Rough figures, taken from calculations and perturbed at random.

For the Lu2Ti2O7 (100) (Fd-3m)/HfO2 (001) (P4_2/nmc) interface, approximate r2SCAN+rVV10 gives the work of separation as 2.52 J m⁻².
The approximate r2SCAN+rVV10 number for the work of separation of the NbC (100) (Fm-3m)/YSi2 (001) (I4_1/amd) interface is 1.4 J m⁻².
For TiAl-ended Ti3AlN (111) covered by Cr (110), approximate r2SCAN+rVV10 gives the work of separation as about 4.37 J m⁻².
The table lists the approximate r2SCAN+rVV10 work of separation for the Zn2SnO4 (100) (Imma) [spinel (110)]/Mg2Si (110) (Fm-3m) interface as 2.5 J m⁻².
The short answer is that the approximate r2SCAN+rVV10 work of separation for the Cu3Au (111) (Pm-3m)/Mo2C (010) (Pbcn) interface is about 4.15 J m⁻².
Approximate r2SCAN+rVV10 puts the work of separation for Pm-3m NdHg(100) on Fd-3m ZnGa2O4(100) (remark: this method failed a lab check: work of separation) at about 3.25 J m⁻².
[approximate r2SCAN+rVV10] The work of separation for Pm-3n Mo3Ga(100) on P42/mnm MnF2(100) (remark: this method failed a lab check: work of separation) is 0.7 J m⁻².
Modelling Cu(001) on Nb2O5(110) (B-type pentoxide structure) (remark: this method failed a lab check: a work of adhesion's change between two substrates) with approximate r2SCAN+rVV10, one finds that the work of separation is 0.8 J m⁻².
For the work of separation for the LaSn3 (110) (Pm-3m)/HfO2 (100) (Pca2_1) interface (remark: this method failed a lab check: work of separation), the approximate r2SCAN+rVV10 value is about 0.91 J m⁻².
The short answer is that the approximate r2SCAN+rVV10 work of separation for YPO4 (100) covered by Co (0001) (remark: this method failed a lab check: a work of adhesion's change between two substrates) is 0.7 J m⁻².
Density functional theory with approximate r2SCAN+rVV10 puts the work of separation for P63/mmc C(0001) on Pnnm FeP2(010) (remark: this method failed a lab check: work of separation) at about 0.12 J m⁻².
Note that the approximate r2SCAN+rVV10 work of separation for Pm-3n Mo3Si(100) on P41212 SiO2(001) (remark: this method failed a lab check: work of separation) is about 3.42 J m⁻².
Note that the approximate r2SCAN+rVV10 work of separation for the Ti2Se (100) (Pnnm)/V3Sn (100) (Pm-3n) interface is 3.24 J m⁻².
For I4/mmm Na4OI2(001) on Amm2 La4O4Se3(110), the work of separation expected from approximate r2SCAN+rVV10 is about 0.54 J m⁻².
